Machine-learning estimates, not calculations

I4/mcm Ta2Si(101) on Cmc21 WP2(010) / estimated r2SCAN+rVV10 / ideal work of separation (W<sub>sep</sub>) 2.79 J m-2
half-Heusler TaRuSb (100) on cubic CdS (110) / estimated r2SCAN+rVV10 / ideal work of separation (W<sub>sep</sub>) 1.45 J m-2
orthorhombic Pt<sub>2</sub>Ge<sub>3</sub> (001) on orthorhombic Ba<sub>2</sub>ZnBi<sub>2</sub> (110) / estimated r2SCAN+rVV10 (remark: this method failed a lab check: work of separation) / ideal work of separation (W<sub>sep</sub>) 1.09 J m-2
La(001) on Si-ended La2SiO5(010) (X1 oxyorthosilicate structure) / estimated r2SCAN+rVV10 (remark: this method failed a lab check: a work of adhesion's change between two substrates) / separation work 1.16 J m-2
cubic ZnSe (110) on monoclinic Bi<sub>2</sub>In<sub>4</sub>S<sub>9</sub> (100) / estimated r2SCAN+rVV10 / ideal work of separation (W<sub>sep</sub>) 0.48 J m-2
hexagonal Ru (0001) on cubic CdS (111)B / estimated r2SCAN+rVV10 (remark: this method failed a lab check: work of separation) / ideal work of separation (W<sub>sep</sub>) 2.69 J m-2
tetragonal W<sub>5</sub>Si<sub>3</sub> (110) on tetragonal W<sub>2</sub>B (211) / estimated r2SCAN+rVV10 / ideal work of separation (W<sub>sep</sub>) 5.22 J m-2
cubic RbCaF<sub>3</sub> (100) on hexagonal SrAgP (10-14) / estimated r2SCAN+rVV10 / ideal work of separation (W<sub>sep</sub>) 0.92 J m-2